GaLiFr<sub>2</sub>O<sub>3</sub> (space group P2<sub>1</sub>3, No. 198) | ML-DFT-HSE06 | predicted energy band gap: 4.31 eV
CsMgB<sub>3</sub>F<sub>12</sub> (space group R3c, No. 161) | ML-DFT-HSE06 | predicted energy band gap: 10.00 eV
C<sub>15</sub>H<sub>21</sub>NO<sub>2</sub> (space group P-1, No. 2) | ML-DFT-HSE06 | predicted energy band gap: 4.47 eV
GaIr<sub>2</sub>LaSi (space group P4/nmm, No. 129) | ML-DFT-HSE06 | predicted energy band gap: 0.00 eV
WYBaKO<sub>6</sub> (space group P1, No. 1) | ML-DFT-HSE06 | predicted energy band gap: 4.16 eV
AgAl3Sb2Se2 (space group P-4m2) | ML-GW (G0W0@HSE06) | predicted energy band gap: 1.85 eV
CaNaKGeS<sub>4</sub> (space group P2<sub>1</sub>2<sub>1</sub>2, No. 18) | ML-DFT-HSE06 | predicted energy band gap: 3.63 eV
HfZnSe<sub>2</sub>S (space group P-3m1, No. 164) | ML-DFT-HSE06 | predicted energy band gap: 1.35 eV
KBa3TaO6 (space group R-3c) | ML-DFT-HSE06 | predicted energy band gap: 4.96 eV
Bi<sub>2</sub>WO<sub>10</sub>Te<sub>2</sub> (space group C2/c, No. 15) | ML-GW (G0W0@r2SCAN) | predicted energy band gap: 4.27 eV
Ga<sub>2</sub>InMg (space group P4/mmm, No. 123) | ML-DFT-HSE06 | predicted energy band gap: 0.00 eV
Rb2GeBr4F2 (space group C2/m) | ML-DFT-HSE06 | predicted energy band gap: 3.28 eV